{"formula": "NbC on GaN(10-10)", "xc": "ML-r2SCAN", "specific interfacial energy [J m⁻²]": 1.39}
{"formula": "HfN/Cd2SeTe(001)", "xc": "ML-r2SCAN", "specific interfacial energy [J m⁻²]": 0.67}
{"formula": "NbRh/InGaAs2(001)", "xc": "ML-r2SCAN", "specific interfacial energy [J m⁻²]": 0.57}
{"formula": "La3Se4/GaN(0001)", "xc": "ML-r2SCAN", "specific interfacial energy [J m⁻²]": 1.52}
{"formula": "ZrSi/GaN(000-1)", "xc": "ML-r2SCAN", "specific interfacial energy [J m⁻²]": 0.62}
{"formula": "Hf5Si3/GaSb(001)", "xc": "ML-r2SCAN", "specific interfacial energy [J m⁻²]": 0.70}
{"formula": "RhO2/InGaP2(110)", "xc": "ML-r2SCAN", "specific interfacial energy [J m⁻²]": -3.73}
{"formula": "VB2/InAs(001)", "xc": "ML-r2SCAN", "specific interfacial energy [J m⁻²]": 1.80}
{"formula": "MgIn on Si(110), with segregated Ga", "xc": "ML-r2SCAN", "specific interfacial energy [J m⁻²]": 0.63}
{"formula": "TiNi2Ga/ZnS(001)", "xc": "ML-r2SCAN", "specific interfacial energy [J m⁻²]": 0.38}
{"formula": "Fe5Si3/Si(001)", "xc": "ML-r2SCAN", "specific interfacial energy [J m⁻²]": 1.96}
{"formula": "LuSi on ZnO(000-1)", "xc": "ML-r2SCAN", "specific interfacial energy [J m⁻²]": -5.40}
{"formula": "Mo2C/β-Ga2O3(100)", "xc": "ML-r2SCAN", "specific interfacial energy [J m⁻²]": 2.13}
{"formula": "TiC/β-Ga2O3(001)", "xc": "ML-r2SCAN", "specific interfacial energy [J m⁻²]": -1.08}
{"formula": "Ga on BP(001)", "xc": "ML-r2SCAN", "specific interfacial energy [J m⁻²]": 0.91}
{"formula": "Hf5Ga3/CdSe(0001)", "xc": "ML-r2SCAN", "specific interfacial energy [J m⁻²]": -0.48}
{"formula": "ZrSi2/AlGaN2(10-10)", "xc": "ML-r2SCAN", "specific interfacial energy [J m⁻²]": 0.87}
{"formula": "NiGe/diamond(110)", "xc": "ML-r2SCAN", "specific interfacial energy [J m⁻²]": 4.02}
{"formula": "CrB/Si(001), with segregated Ge", "xc": "ML-r2SCAN", "specific interfacial energy [J m⁻²]": 1.80}
{"formula": "BaSi on InAs(001)", "xc": "ML-r2SCAN", "specific interfacial energy [J m⁻²]": -0.82}
{"formula": "Rh2Si/AlGaAs2(110)", "xc": "ML-r2SCAN", "specific interfacial energy [J m⁻²]": 0.85}
{"formula": "TiSb2/AlSb(001)", "xc": "ML-r2SCAN", "specific interfacial energy [J m⁻²]": 0.98}
{"formula": "YRh2/CdSe(000-1)", "xc": "ML-r2SCAN", "specific interfacial energy [J m⁻²]": -0.28}
{"formula": "PdCu3 on InGaAs2(110)", "xc": "ML-r2SCAN", "specific interfacial energy [J m⁻²]": 0.65}
{"formula": "NbSn2/GaN(0001)", "xc": "ML-r2SCAN", "specific interfacial energy [J m⁻²]": 1.39}
{"formula": "Ti2Pd3/ZnS(001)", "xc": "ML-r2SCAN", "specific interfacial energy [J m⁻²]": 0.28}
{"formula": "Ni2Ge/AlN(000-1)", "xc": "ML-r2SCAN", "specific interfacial energy [J m⁻²]": 2.18}
{"formula": "CrSi on Si(111), with segregated Ga", "xc": "ML-r2SCAN", "specific interfacial energy [J m⁻²]": 1.28}
{"formula": "Hf2Pd/α-Ga2O3(11-20)", "xc": "ML-r2SCAN", "specific interfacial energy [J m⁻²]": -4.59}
{"formula": "LaIr2 on GaSb(110)", "xc": "ML-r2SCAN", "specific interfacial energy [J m⁻²]": 0.16}
{"formula": "AuGa/AlSb(110)", "xc": "ML-r2SCAN", "specific interfacial energy [J m⁻²]": 0.49}
{"formula": "TiAl3/6H-SiC(000-1)", "xc": "ML-r2SCAN", "specific interfacial energy [J m⁻²]": 1.62}